Machine-learning estimates, not calculations

BiTaO4(010) with a ZrSi(001) overlayer by ML-r²SCAN+rVV10 (remark: this method failed a lab check: work of separation) => separation work 1.63 J m-2
Li(100) with a HgIn(01-12) overlayer by ML-r²SCAN+rVV10 => separation work 1.66 J m-2
interface between Y(0001) and LiNbO3(11−20) by ML-r²SCAN+rVV10 (remark: this method failed a lab check: a work of adhesion's change between two substrates) => ideal work of separation (W_sep) 2.51 J m-2
NiSi2(111) with a TaP(103) overlayer by ML-r²SCAN+rVV10 => separation work 1.85 J m-2
V(100) with a V3B4(110) overlayer by ML-r²SCAN+rVV10 => separation work 5.1 J m-2
hexagonal NbN(10-10) with a bcc W(111) overlayer by ML-r²SCAN+rVV10 => separation work 3.22 J m-2
InP(100) with a TiB2(10-12) overlayer by ML-r²SCAN+rVV10 (remark: this method failed a lab check: work of separation) => separation work 2.88 J m-2
YPtSb(100) with an InSb(100) overlayer by ML-r²SCAN+rVV10 => separation work 1.37 J m-2
YbHg(111) with a HfRu(110) overlayer by ML-r²SCAN+rVV10 => separation work 2.57 J m-2
Immm CsS(011) on Pnna BiTaO4(010) by ML-r²SCAN+rVV10 => separation work 0.69 J m-2
LaMg(100) with a NbIr3(100) overlayer by ML-r²SCAN+rVV10 => separation work 4.27 J m-2
YCuS2(001) with a BaZnOS(110) overlayer by ML-r²SCAN+rVV10 => separation work 0.92 J m-2
Cmcm HfTe5(010) on P63/mmc Os(0001) by ML-r²SCAN+rVV10 => separation work 1.34 J m-2
LiTl(110) with a Ti3Al(10-10) overlayer by ML-r²SCAN+rVV10 => separation work 2.19 J m-2
Pa(110) with a Zr2Si(001) overlayer by ML-r²SCAN+rVV10 => separation work 3.35 J m-2
XeF3(11-1) with an Os(10-10) overlayer by ML-r²SCAN+rVV10 (remark: this method failed a lab check: work of separation) => separation work 3.8 J m-2
interface between Ni(001) and C54-type TiSi2(010) by ML-r²SCAN+rVV10 (remark: this method has passed no lab check, and failed one on pairs that react) => ideal work of separation (W_sep) 4.87 J m-2
I41/amd Mo2N(100) on Immm Na2PtO2(001) by ML-r²SCAN+rVV10 (remark: this method failed a lab check: work of separation) => separation work 0.78 J m-2
interface between Na(110) and Mo2N(001) by ML-r²SCAN+rVV10 (remark: this method has passed no lab check, and failed one on pairs that react) => ideal work of separation (W_sep) 1.16 J m-2
CaO(100) with a ZnSiO3(110) overlayer by ML-r²SCAN+rVV10 => separation work 0.73 J m-2
Hf(10-11) with an Ir2P(110) overlayer by ML-r²SCAN+rVV10 => separation work 4.92 J m-2
Cs2O(10-14) with a W2B(211) overlayer by ML-r²SCAN+rVV10 (remark: this method failed a lab check: work of separation) => separation work 1.47 J m-2
InPO4(010) with a fcc Co(100) overlayer by ML-r²SCAN+rVV10 (remark: this method failed a lab check: work of separation) => separation work 1.16 J m-2
interface between Na(110) and Sr-terminated SrMoO3(001) by ML-r²SCAN+rVV10 (remark: this method has passed no lab check, and failed one on pairs that react) => ideal work of separation (W_sep) 0.55 J m-2